Surrogate-model predictions for possibly hypothetical materials (not calculations).

La2O3 in contact with Ge7Sn was studied in ML-r2SCAN with hybrid band edges (remark: a learned potential made the glass; this method failed a lab check), where its electron barrier equals 3.11 eV.

Within ML-r²SCAN, La4LuN5 (I4) (at 300 K) is found to have an isotopically pure lattice thermal conductivity of 3.23 W/(m K).

Mg2FeAlMo2O8 (Pmma, no. 51) was studied in ML-r2SCAN+U, where its mean electron effective mass equals 7.9 m_e.

Within ML-HSE06 + spin-orbit coupling, the Al0.875Ga0.125As0.3125Sb0.6875/In0.25Al0.75As0.6875Sb0.3125 heterojunction on a (001) GaSb substrate (remark: this method failed a lab check) is found to have an electron barrier from the first layer into the second of -0.19 eV.

Within ML-r²SCAN, NiTa/Al2O3 (remark: a learned potential made the glass) is found to have a unrelaxed work of separation of 2.37 J/m².

Within an ML model of a dielectric-dependent hybrid + spin-orbit coupling, the BiInO3/PbHf0.25Zr0.75O3 heterojunction on a (001) PbZrO3 substrate (remark: this method failed a lab check) is found to have an electron barrier from the first layer into the second of 0.18 eV.

Within ML-r²SCAN, Ti2BaBN (R3m, no. 160) is found to have a phonon-limited resistivity at 300 K of 35.3 μΩ cm.

Within an ML model of a dielectric-dependent hybrid + spin-orbit coupling, La0.5Y0.5ScO3/CaZrO3 on K0.5Ag0.5Ta0.5Nb0.5O3(001) (remark: this method failed a lab check) is found to have an electron barrier from the first layer into the second of -0.69 eV.